| Formula | Space group | Case | Functional | Remark | Result |
|---|---|---|---|---|---|
| Bi2Te2S | R-3m | Br on S's site | ML-DD-RSH-CAM | further charges may be stable | transition level ε(0/+) measured from the VBM 0.70 eV |
| Sr5Sb2Te2 | Cmce | (100) surface plane | ML-r2SCAN+rVV10 | - | ionisation energy 4.23 eV |
| Pbcn Rh2O3(100) on Pnma PbBr2(100) | - | - | ML-r2SCAN+rVV10 | this method failed a lab check | work of separation 1.03 J/m2 |
| CaSnNbN3 | Cc | - | ML-r2SCAN | - | optical dielectric constant calculated with r2SCAN 7.65 |
| amorphous As17Ga16Se67 | - | - | ML-r2SCAN+D3 | a learned potential made the glass | formation energy -0.21 eV per atom |
| C14H22N2Sn | Cmcm | - | ML-HSE06 | - | predicted energy gap 3.32 eV |
| bilayer TiVS4 | - | - | ML-r2SCAN+rVV10 | this method failed a lab check | work of separation 0.345 J/m2 |
| Fm-3m Au(111) on Cc Cu2GeSe3(010) | - | - | ML-r2SCAN+rVV10 with HSE06 band edges | this method failed a lab check | electron Schottky barrier 0.05 eV |
| glassy (Y2O3)0.592(Bi2O3)0.233(Al2O3)0.117(HfO2)0.058 | - | - | ML-r2SCAN with HSE06's shift | a learned potential made the glass; this method failed a lab check | predicted Tauc gap 3.76 eV |
| BiIr2S3 | P2_1 | (20-1) surface plane | an ML model of the study of adsorption in HSE06+D4 (starting from r2SCAN's structures) | - | adsorption energy E_ads of CO calculated using HSE06 with the D4 dispersion correction -2.18 eV |
| U6Mn2Tl3C3O26 | F222 | (010) surface plane | ML-r2SCAN | - | ionisation energy 5.84 eV |
| Sc6Ir2Ge | Immm | - | ML-r2SCAN | - | shear modulus μ 38.6 GPa |